{"formula": "Ba2Sr3Sm10Al10O35", "sg": "P21/m", "xc": "ML-r²SCAN", "effective mass of a hole (m*h) [m₀]": 3.21}
{"formula": "TlBr4", "sg": "C2/m", "xc": "ML-r²SCAN+rVV10", "effective mass of a hole (m*h) [m₀]": 2.96}
{"formula": "KGeICl2", "sg": "#11", "xc": "ML-r²SCAN+rVV10", "effective mass of a hole (m*h) [m₀]": 0.74}
{"formula": "Be27Mg3Ge2Te34", "sg": "#12", "xc": "ML-r²SCAN+rVV10", "effective mass of a hole (m*h) [m₀]": 0.70}
{"formula": "V4CoMnO12", "sg": "#5", "xc": "ML-r²SCAN+U", "effective mass of a hole (m*h) [m₀]": 11.2}
{"formula": "Cd3Ga10Co2Te9Se5S6", "sg": "P1", "xc": "ML-r²SCAN", "effective mass of a hole (m*h) [m₀]": 2.21}
{"formula": "ordered In0.625Ga0.375N", "sg": "#81", "xc": "ML-r²SCAN", "effective mass of a hole (m*h) [m₀]": 1.07}
{"formula": "scandium oxyorthosilicate", "sg": "#2", "xc": "ML-r²SCAN", "effective mass of a hole (m*h) [m₀]": 3.9}